Machine-learning estimates, not calculations

anatase TiO$_{2}$ (I4$_{1}$/amd), nearest-neighbor Mn$_{\mathrm{Ti}}$–N$_{\mathrm{O}}$ pair by surrogate DFT-HSE06 -> binding energy (positive if they attract) (Mn_Ti(+1) + N_O(+5) → Mn_Ti–N_O(+6)) 0.57 eV
Si, nearest-neighbor Co$_{\mathrm{i}}$–Cu$_{\mathrm{i}}$ pair by ML-estimated DFT-HSE06 -> binding energy (positive if they attract) (Co_i(+1) + Cu_i(0) → Co_i–Cu_i(+1)) 0.29 eV
hafnium zirconium oxide (HfZrO$_{4}$) (Pc), nearest-neighbor C$_{\mathrm{i}}$–Na$_{\mathrm{i}}$ pair, long-range-ordered alloy by ML-predicted DFT-HSE06 -> binding energy (positive if they attract) (C_i(0) + Na_i(+1) → C_i–Na_i(+1)) 0.31 eV
monoclinic HfO2 (P21/c), K on Hf's site next to interstitial Na by surrogate DFT-HSE06 -> binding energy (positive if they attract) (K_Hf(-3) + Na_i(+1) → K_Hf–Na_i(-2)) 1.05 eV
monoclinic ZrO2 (P21/c), Al on Zr's site next to Sb on Zr's site by surrogate DFT-HSE06 -> binding energy (positive if they attract) (Fermi level at the host's own trapped hole's level) 0.12 eV
gallium nitride (GaN), nearest-neighbor Ga$_{\mathrm{i}}$–H$_{\mathrm{i}}$ pair by ML-predicted DFT-HSE06 -> binding energy (positive if they attract) (Ga_i(+3) + H_i(+1) → Ga_i–H_i(+4)) -0.98 eV
cadmium telluride (CdTe), nearest-neighbor K$_{\mathrm{Cd}}$–Si$_{\mathrm{Cd}}$ pair by ML-estimated DFT-HSE06 -> binding energy (positive if they attract) (K_Cd(-1) + Si_Cd(+2) → K_Cd–Si_Cd(+1)) 0.8 eV
cubic diamond (C), nearest-neighbor S$_{\mathrm{C}}$–Cu$_{\mathrm{i}}$ pair by ML-DFT-HSE06 -> binding energy (positive if they attract) (S_C(+2) + Cu_i(+1) → S_C–Cu_i(+3)) -2.4 eV
wurtzite ZnO (P63mc), C on O's site next to Mg on Zn's site by surrogate DFT-HSE06 -> binding energy (positive if they attract) (C_O(+4) + Mg_Zn(0) → C_O–Mg_Zn(+4)) 0.02 eV
aluminum nitride (AlN), nearest-neighbor Fe$_{\mathrm{Al}}$–In$_{\mathrm{Al}}$ pair by estimated DFT-HSE06 -> binding energy (positive if they attract) (Fe_Al(+1) + In_Al(0) → Fe_Al–In_Al(+1)) 0.04 eV
indium gallium zinc oxide (InGaZnO$_{4}$) (P2/m), nearest-neighbor P$_{\mathrm{Zn}}$–Sb$_{\mathrm{Ga}}$ pair, long-range-ordered alloy by ML-predicted DFT-HSE06 -> binding energy (positive if they attract) (between neutral defects) -0.11 eV
alpha-Al2O3 (R-3c), Sb on Al's site next to a vacancy of O by surrogate DFT-HSE06 -> binding energy (positive if they attract) (Sb_Al(+2) + v_O(0) → Sb_Al–v_O(+2)) 2.53 eV